Read every value below as a machine-learned estimate of what the stated method would give, not as a calculation or measurement. Some random noise has been added.

The ML-estimated HSE06 functional places the association energy (energy released on pairing) for neutral pair from neutral constituents for Hf on W's site next to interstitial vanadium in 2H-WS2 (P63/mmc) at 1.61 eV.
Property: binding energy (neutral pair from neutral constituents, isolated defects minus complex); system: a Pd–vacancy defect pair (Pd_i–V_O) in hafnon (hafnium orthosilicate); ML-estimated HSE06 value: 4.5 eV.
According to ML-estimated r²SCAN, the interfacial work of separation (both surfaces relaxed, impurity retained by the one that binds it more strongly) for the CuAu (101)-on-YB6 (111) interface carrying 5.2e14 atoms/cm² of C (remark: not checked against measurements) equals 1.6 J/m2.
The ML-estimated HSE06 number for the binding energy (positive if they attract) (between neutral defects) of Bi on C's site next to Co on Si's site in 3C-SiC (F-43m) is 3.6 eV.
Next is the Ru interstitial placed at the TaB2-on-SiGe (110) interface (remark: an idealized interface), where ML-estimated r²SCAN puts the bulk-to-interface transfer energy (dopant energy at the best interface site minus that in the semiconductor) at -1.87 eV.
